Surrogate-model predictions

When the Ti<sub>2</sub>C (100)/CaHCl (001) interface is calculated with surrogate r²SCAN+rVV10 (remark: this method failed a lab check: work of separation), the work of interfacial separation is 0.4 J m⁻². When P6/mmm YCu5(0001) on P42/mnm MoO2(101) is calculated with surrogate r²SCAN+rVV10, the work of interfacial separation is 2.6 J m⁻². We ran surrogate r²SCAN+rVV10 on the FeSn (0001)/WSe<sub>2</sub> (0001) interface (remark: this method failed a lab check: work of separation) and found that its work of interfacial separation is 0.4 J m⁻². When the Nb (100)/Ta<sub>2</sub>Se<sub>3</sub> (10-1) interface is calculated with surrogate r²SCAN+rVV10, the work of interfacial separation is 2.3 J m⁻². When the V<sub>5</sub>Si<sub>3</sub> (101)/CuInSe<sub>2</sub> (101) interface is calculated with surrogate r²SCAN+rVV10 (remark: this method failed a lab check: work of separation), the work of interfacial separation is 2.4 J m⁻². We ran surrogate r²SCAN+rVV10 on the VN (100)/PbSe (100) interface (remark: this method failed a lab check: work of separation) and found that its work of interfacial separation is 0.7 J m⁻². When the Pd (100)/ThN (100) interface is calculated with surrogate r²SCAN+rVV10, the work of interfacial separation is 3.8 J m⁻². We ran surrogate r²SCAN+rVV10 on Fm-3m VN(100) on I-4 ZnIn2Se4(100) (remark: this method failed a lab check: work of separation) and found that its work of interfacial separation is 0.5 J m⁻². When the K<sub>3</sub>AuO (110)/InSb (110) interface is calculated with surrogate r²SCAN+rVV10, the work of interfacial separation is 0.6 J m⁻². We ran surrogate r²SCAN+rVV10 on the CoSn (10-10)/AlN (11-20) interface (remark: this method failed a lab check: work of separation) and found that its work of interfacial separation is 1.8 J m⁻². When the Cr (100)/Ga (111) interface is calculated with surrogate r²SCAN+rVV10, the work of interfacial separation is 3.1 J m⁻². We ran surrogate r²SCAN+rVV10 on the Hf<sub>2</sub>Ge (112)/Ir (110) interface and found that its work of interfacial separation is 5.2 J m⁻². We ran surrogate r²SCAN+rVV10 on Pm-3n Mo3Si(110) on Pm-3m Ni3Ge(110) and found that its work of interfacial separation is 5.1 J m⁻². When Cr (110) deposited on O-terminated PdCoO<sub>2</sub> (0001) is calculated with surrogate r²SCAN+rVV10 (remark: this method has passed no lab check, and failed one on pairs that react), the work of separation (WoS) is 4.8 J m⁻². When I-43d Y2C3(100) on P-3m1 La2O2Se(01-11) is calculated with surrogate r²SCAN+rVV10 (remark: this method failed a lab check: work of separation), the work of interfacial separation is 1 J m⁻². We ran surrogate r²SCAN+rVV10 on the Ta<sub>2</sub>C (10-10)/PdCoO<sub>2</sub> (0001) interface and found that its work of interfacial separation is 6.6 J m⁻².